monoclinic Fe2Zn3SiS8 [Pc, #7] by ML-r2SCAN+rVV10 => m_e* 10.3 mₑ
Rb5H4Cl [Immm] by ML-r2SCAN+rVV10 => m_e* 0.67 mₑ
orthorhombic MnLuRbSe3 [Cmcm, #63] by ML-r2SCAN+rVV10 => m_e* 2.45 mₑ
monoclinic SmClBr2 [C2/m, #12] by ML-DFT (r2SCAN) => m_e* 1.45 mₑ
rhombohedral Mn3Zr2Ba3SiO14 [R-3m, #166] by ML-DFT (r2SCAN) => m_e* 3.1 mₑ
triclinic C14H4N4F6 [P-1, #2] by ML-r2SCAN+rVV10 => m_e* 4.2 mₑ
monoclinic MnTlF4 [P2_1/c, #14] by ML-r2SCAN+U => m_e* 3.7 mₑ
orthorhombic Ag2CdO4C [Pmma, #51] by ML-r2SCAN+rVV10 => m_e* 0.45 mₑ
trigonal MoPuWO6 [P-31c, #163] by ML-DFT (r2SCAN) => m_e* 5.4 mₑ
monoclinic SiAs (silicon arsenide) [C2/m, #12] by ML-DFT (r2SCAN) => m_e* 0.37 mₑ
orthorhombic Cs2GeIrPdO6 [Cmm2, #35] by ML-DFT (r2SCAN) => m_e* 18.4 mₑ
monoclinic MoPrO4Cl [P2_1/c, #14] by ML-DFT (r2SCAN) => m_e* 2.9 mₑ